| Compound | Space group | Method | Remark | Result |
|---|---|---|---|---|
| YScO3–CaSnO3 heterointerface on SrTiO3(001) | - | an ML model of a dielectric-dependent hybrid + SOC | this method failed a lab check | ΔE_v (YScO3 relative to CaSnO3) 0.90 eV |
| interface between RhGa and diamond(100) | - | ML-r2SCAN with HSE06 band edges | this method failed a lab check | E_c − E_F at the interface 4.59 eV |
| amorphous Ge–Te (69 at.% Ge and 31 at.% Te) | - | ML-r2SCAN+rVV10 | a learned potential made the glass | energy of formation 0.14 eV/atom |
| NiAg2O4 | I41/a, #88 | ML-DFT-HSE06 | - | predicted band gap 1.70 eV |
| Zn0.1875Cd0.8125S/GaAs0.8125P0.1875 on GaAs(001) | - | ML-HSE06 + SOC | this method failed a lab check | ΔE_v (Zn0.1875Cd0.8125S relative to GaAs0.8125P0.1875) -1.33 eV |
| amorphous Co–Cr–B (64 at.% Co, 13 at.% Cr and 23 at.% B) | - | ML-DFT-r2SCAN | a learned potential made the glass; the modulus is about 15% above a fully relaxed glass's | elastic modulus 185 GPa |
| Fr5Y2Tl5I12Br4 | P-1, #2 | ML-DFT-HSE06 | - | predicted band gap 3.76 eV |
| Hf3Mg4Al24Pt2 | Pbam, #55 | ML-DFT-r2SCAN | - | predicted band gap 0.00 eV |
| TiS | P-6m2 | ML-DFT-r2SCAN | - | B_0 149 GPa |
| amorphous SiPAlOx (Si:P:Al = 61:27:12) | - | ML-r2SCAN+rVV10 | a learned potential made the glass | energy of formation -2.80 eV/atom |
| interface between Ni5Ga3 and Ga2AsP(001) | - | ML-r2SCAN with HSE06 band edges | this method failed a lab check | E_c − E_F at the interface 1.11 eV |
| a-Sc2Sr2O5 gate dielectric on GaN | - | ML-r2SCAN with hybrid band edges | a learned potential made the glass; this method failed a lab check | ΔE_c (Sc2Sr2O5 relative to GaN) 1.65 eV |